Q: What does ML-DFT (r2SCAN) give for rhombohedral Si<sub>5</sub>P<sub>6</sub>O<sub>25</sub> in R3, No. 146?
A: The electronic part of the relative permittivity at the r²SCAN level is 2.50.

Task: estimate the ML-DFT (r2SCAN) result for monoclinic YMg<sub>28</sub>UTi<sub>2</sub> in C2, No. 5.
Answer: ΔE<sub>f</sub> 0.04 eV per atom

Task: estimate the ML-hybrid DFT (HSE06) result for Ta on Sm's site in SmTaO4 in I41/a (remark: further charges may be stable; 4f levels left out).
Answer: (1+/0) defect level above the top of the valence band 5.16 eV

Q: What does ML-r2SCAN+rVV10 give for a-ZnWGePbO<sub>x</sub> (Zn:W:Ge:Pb = 40:27:27:6) (remark: a learned potential made the glass)?
A: The Young's modulus E is 53 GPa.

Q: What does ML-r2SCAN+rVV10 give for WS<sub>2</sub>(0001) (P6<sub>3</sub>/mmc) on Bi<sub>2</sub>Se<sub>3</sub>(0001) (R-3m) (remark: this method failed a lab check)?
A: The work of separation is 0.27 J/m^2.

Task: estimate the ML-DFT (r2SCAN) result for hexagonal YIrGe in P-62m, No. 189.
Answer: bulk modulus K 149 GPa

Q: What does ML-DFT (r2SCAN) give for monoclinic Ba<sub>6</sub>Bi<sub>3</sub>P in P2<sub>1</sub>/c, No. 14?
A: The bulk modulus K is 22.4 GPa.

Task: estimate the ML-DFT (r2SCAN) result for monoclinic Ba<sub>3</sub>Ca<sub>3</sub>Ge<sub>7</sub>Ir<sub>5</sub>Pd<sub>3</sub> in C2, No. 5.
Answer: resistivity ρ at 300 K 64 μΩ-cm

Q: What does ML-r2SCAN with HSE06 band edges give for K on Ba's site in BaY2O4 in Pnma (in the growth that favours it most) (remark: further charges may be stable)?
A: The midgap formation energy is -0.63 eV.

Q: What does ML-DFT (r2SCAN) give for a tetragonal Na<sub>2</sub>ZnSiSe<sub>3</sub>S(001) slab in P-4m2, No. 115?
A: The ionization energy is 3.78 eV.

Q: What does ML-r2SCAN+rVV10 with HSE06 band edges give for YCuO<sub>2</sub>(10-10) (P6<sub>3</sub>/mmc) with a Ho(10-10) (P6<sub>3</sub>/mmc) overlayer (remark: this method failed a lab check; 4f levels left out)?
A: The n-type Schottky barrier is 1.30 eV.

Q: What does ML-r2SCAN+rVV10 give for orthorhombic Ca<sub>11</sub>InP<sub>9</sub> in Iba2, No. 45?
A: The CBM effective mass is 1.87 m_0.

Q: What does ML-r2SCAN+rVV10 give for amorphous Al54Si30K16 oxide (remark: a learned potential made the glass)?
A: The ΔE<sub>f</sub> is -3.05 eV per atom.

Task: estimate the ML-DFT (r2SCAN) result for the (10-1) surface of InGa3O6 in C2/c (from the bulk band edges).
Answer: ionization energy 7.40 eV

Task: estimate the ML-r2SCAN+rVV10 result for Y(0001) on W2C(101) (ζ-Fe2N structure) (remark: this method failed a lab check).
Answer: work of separation 3.83 J/m^2

Task: estimate the ML-DFT (r2SCAN) result for amorphous Al56Co26Si18 oxynitride with 46% N (remark: a learned potential made the glass).
Answer: DC dielectric constant 10.5

Q: What does ML-hybrid DFT (HSE06) give for amorphous aluminum scandium yttrium oxide (Al<sub>0.41</sub>Sc<sub>0.32</sub>Y<sub>0.27</sub>O<sub>1.5</sub>) (remark: a learned potential made the glass)?
A: The estimated band gap including tail states is 5.23 eV.

Task: estimate the ML-r2SCAN with HSE06 band edges result for Zr<sub>2</sub>Cu/ZnTe(001) (remark: this method failed a lab check).
Answer: n-type Schottky barrier 1.06 eV

Q: What does ML-r2SCAN+rVV10 with HSE06 band edges give for the interface between Rh(001) and CaTiO<sub>3</sub>(001)?
A: The n-type Schottky barrier is 0.55 eV.

Q: What does ML-DFT (r2SCAN) give for triclinic BGGSe in P1, No. 1 (at T = 300 K)?
A: The κ<sub>L</sub> (isotopically pure) is 0.65 W/mK.

Task: estimate the ML-DFT (r2SCAN) result for GaGe₂LaPt in I4̄m2.
Answer: ΔE<sub>f</sub> -0.73 eV per atom

Task: estimate the ML-r2SCAN+rVV10 result for Mn as a dilute alloying solute in orthorhombic elemental phosphorus in Cmce, No. 64.
Answer: solution energy E<sub>sol</sub> (elemental solute reference) 0.64 eV

Task: estimate the ML-r2SCAN+rVV10 result for P63/mmc Ti3Al(20-21) on C2/m As2Te3(001) (remark: this method failed a lab check).
Answer: work of separation 2.69 J/m^2

Task: estimate the ML-hybrid DFT (HSE06) result for the (110) surface of InPO4 in C2/m (from the bulk band edges).
Answer: ionization energy 8.37 eV

Q: What does ML-r2SCAN+rVV10 give for As as a dilute alloying solute in rhombohedral elemental bismuth in R-3m, No. 166?
A: The solution energy E<sub>sol</sub> (elemental solute reference) is 0.29 eV.

Q: What does an ML model of the study of a defect (r2SCAN, against HSE06's band edges) give for H in an interstitial position (H<sub>i</sub>) in triclinic HgGa<sub>4</sub>As<sub>4</sub>Te in P-1, No. 2 (remark: further charges may be stable)?
A: The defect formation energy at mid-gap under the most favorable growth conditions is 1.49 eV.

Q: What does ML-DFT (r2SCAN) give for a-SiYBO<sub>x</sub> (Si:Y:B = 41:34:25) (remark: a learned potential made the glass)?
A: The DC dielectric constant is 8.4.

Q: What does ML-DFT (r2SCAN) give for Ti–Ta–B amorphous alloy (80 at.% Ti, 6 at.% Ta and 14 at.% B) (remark: a learned potential made the glass)?
A: The density is 5.38 g/cm³.

Task: estimate the ML-hybrid DFT (HSE06) result for KBaBiHgO6 in F-43m.
Answer: estimated band-gap energy 0.00 eV

Q: What does ML-r2SCAN+rVV10 give for a monoclinic Ag<sub>2</sub>HgSiTe<sub>3</sub>S(11-1) slab in Cm, No. 8?
A: The E<sub>surf</sub> is 0.37 J/m^2.

Task: estimate the ML-r2SCAN+rVV10 result for triclinic PbAu<sub>2</sub>Cl<sub>8</sub> in P-1, No. 2.
Answer: CBM effective mass 2.40 m_0

Task: estimate the ML-DFT (r2SCAN) result for an orthorhombic TiCu<sub>7</sub>Al<sub>5</sub>(013) slab in Imm2, No. 44.
Answer: E<sub>surf</sub> 1.69 J/m^2